Values estimated by a neural network for possibly hypothetical materials

AuSn₄(010) deposited on YNiSb(100)
functional: ML-r2SCAN+rVV10 with HSE06 band edges
remark: this method failed a lab check
electron barrier: 0.20 eV

LuMg(100) deposited on InGaP₂(001) [zincblende (100)]
functional: ML-r2SCAN+rVV10 with HSE06 band edges
remark: this method failed a lab check
electron barrier: 0.77 eV

TiSi₂(010) (Cmcm) deposited on BaCu₂Se₂(100)
functional: ML-r2SCAN+rVV10 with HSE06 band edges
remark: this method failed a lab check
electron barrier: 0.83 eV

Zr₅Te₄(110) deposited on Pb₂ZrTiO₆(110) [perovskite (100)]
functional: ML-r2SCAN+rVV10 with HSE06 band edges
remark: this method failed a lab check
electron barrier: 0.40 eV

LaPt₂(100) deposited on SnF₃(100)
functional: ML-r2SCAN+rVV10 with HSE06 band edges
remark: this method failed a lab check
electron barrier: 0.57 eV

WN(101̄2) deposited on InP(100), fit 2
functional: ML-r2SCAN+rVV10 with HSE06 band edges
remark: this method failed a lab check
electron barrier: 0.49 eV

Fm-3m TbAs(100) on C2/m Ga2O3(100)
functional: ML-r2SCAN+rVV10 with HSE06 band edges
remark: this method failed a lab check; 4f levels left out
electron barrier: 0.22 eV

Ta₂Ni(110) deposited on hexagonal CdS(101̄0)
functional: ML-r2SCAN+rVV10 with HSE06 band edges
remark: this method failed a lab check
electron barrier: 0.14 eV